Machine-learning estimates, not calculations

Im-3m Nb(110) grown on I-43d Cu15Si4(110)
functional: ML-estimated r²SCAN+rVV10
ideal work of separation: 3.88 J m-2

P63/mmc Hf(10-11) on Fm-3m DyH2(111)
functional: ML-estimated r²SCAN+rVV10
ideal work of separation: 2.15 J m-2

I4/m Zr5Te4(100) grown on Fm-3m InTe(111)
functional: ML-estimated r²SCAN+rVV10
ideal work of separation: 0.77 J m-2

Pm-3m LaPb3(110) on Pm-3n V3Ge(100)
functional: ML-estimated r²SCAN+rVV10
ideal work of separation: 2.28 J m-2

Pm-3m SrTl(110) grown on P63/mcm Hf5Ge3(10-10)
functional: ML-estimated r²SCAN+rVV10
ideal work of separation: 2.3 J m-2

P4/nmm CuMnAs(001) on Cmc21 SrBi2Ta2O9(100)
functional: ML-estimated r²SCAN+rVV10
remark: this method failed a lab check: work of separation
ideal work of separation: 1.66 J m-2

Pnma TiSi(001) grown on C2/m Lu2Si2O7(010)
functional: ML-estimated r²SCAN+rVV10
remark: this method failed a lab check: work of separation
ideal work of separation: 1.44 J m-2

P63/mmc Tc(0001) on P63/mmc Nb2AlC(10-10)
functional: ML-estimated r²SCAN+rVV10
ideal work of separation: 3.04 J m-2